Compound & Symmetry & Case & Functional & Remark & Result \\
\hline
ordered InAs$_{0.5}$P$_{0.5}$ & I-42d, tetragonal & (102) facet, from the bulk band edges & ML-DFT-r2SCAN & - & ionization potential 5.2 eV \\
amorphous S17Te83 & - & - & ML-r²SCAN+rVV10 & a learned potential made the glass & formation energy 0.1 eV/atom \\
Ga2BAs3O12 & C2/m & - & ML-DFT-r2SCAN & - & hole mass 3 m_e \\
Sc$_3$Pt$_3$Al$_8$ intermetallic & I4/mcm, tetragonal & (001) facet & ML-DFT-r2SCAN & - & surface energy 1.6 J/m² \\
cesium thorium antimonide (Cs$_2$Th$_5$Sb$_6$) & R-3m, rhombohedral & - & ML-DFT-r2SCAN & - & plasma energy in r2SCAN 1.9 eV \\
amorphous Si97Ti3 oxide & - & - & ML-r²SCAN with HSE06's shift & a learned potential made the glass; this method failed a lab check & predicted Tauc gap 5.7 eV \\
Sr$_6$Ag$_2$Au intermetallic & P-31m, trigonal & - & ML-DFT-r2SCAN & - & plasma frequency 2.5 eV \\
KLa$_2$PTe$_2$ & P-3m1, trigonal & - & ML-r²SCAN+rVV10 & - & predicted band gap 1.0 eV \\
AlGaN$_2$(010) [wurtzite (10-10)] covered by Mo(110) & - & - & ML-r²SCAN+rVV10 with HSE06 band edges & this method failed a lab check & electron barrier 1.9 eV \\
P-3m1 Ti2O(01-11) on Fm-3m Rb2SnCl6(100) & - & - & ML-r²SCAN+rVV10 & this method failed a lab check & work of separation 0.7 J/m² \\
RuBi on amorphous HfO2 & - & - & ML-DFT-r2SCAN & a learned potential made the glass & unrelaxed work of separation 0.1 J/m² \\
MgCN2 & R-3m & interstitial N, in the growth that favours it most & ML-r²SCAN with HSE06 band edges & further charges may be stable & formation energy with Fermi level in mid gap 5.5 eV \\